# Learned estimates of DFT results for real and hypothetical materials

Crystal & Space group & Functional & Debye temperature θ$_D$ [K] \\
\hline
rhombohedral Cr$_4$Cs$_3$RbS$_8$ & R$\bar{3}$m & ML-r2SCAN meta-GGA & 308 \\
orthorhombic AuMn$_5$ & Cmmm & ML-r2SCAN meta-GGA & 330 \\
orthorhombic CdCu$_6$Hf$_2$Hg$_2$Ir$_4$ & Imm2 & ML-r2SCAN meta-GGA & 268 \\
rhombohedral Co$_3$Cu$_2$La$_5$SiSn$_{20}$ & R$\bar{3}$m & ML-r2SCAN meta-GGA & 258 \\